| formula | space group | system | theory | remark | result |
|---|---|---|---|---|---|
| NiRh2Pt5 | Fmmm | - | ML-DFT (r2SCAN) | - | mean interband ε2 from 800 to 2500 nm 71.5 |
| W7ZnAl2Se10S8 | Fd-3m | - | ML-DFT (r2SCAN) | - | vibrational free energy (1000 K) -324 meV/atom |
| K4Na2BiP | P-6m2 | - | ML-r²SCAN+rVV10 | - | distance to the next conduction band 1.97 eV |
| Y3Mg6Si4W6C9 | Cmmm | - | ML-DFT (r2SCAN) | - | absorption of a small sphere in water (700 to 1350 nm) 5.91 μm²/μm³ |
| CsLuW2O8 | P2/c | - | ML-r²SCAN shifted to the HSE06 gap + SOC | - | Abbe number 30.5 |
| Ca4Sb2O | I4/mmm | N at the Sb position, in the growth environment that most promotes this defect | ML-r²SCAN+rVV10 with HSE06 band edges | further charges may be stable | formation energy with Fermi level at valence band top (charge +1) 2.13 eV |
| CaMn14Pt | Amm2 | - | ML-DFT (r2SCAN) | - | cohesive energy 3.39 eV/atom |
| SrY5Mg4 | P4/mmm | - | ML-DFT (r2SCAN) | - | density 3.40 g/cm³ |
| Ga4CdAs4Se | R3m | - | ML-DFT (r2SCAN) | - | largest shear thickness coupling k2 0.3 % |
| ReHo2C2 | Pnma | - | ML-DFT (r2SCAN) | - | absorption of a small sphere in water (400 to 700 nm) 14.5 μm²/μm³ |
| Mg7La | P-6m2 | - | ML-DFT (r2SCAN) | - | absorption of a small sphere in water (400 to 700 nm) 16.6 μm²/μm³ |
| C7H3Br2NO | P-1 | - | ML-r²SCAN + SOC | - | conduction spin splitting coefficient α 0.0000 eV Å |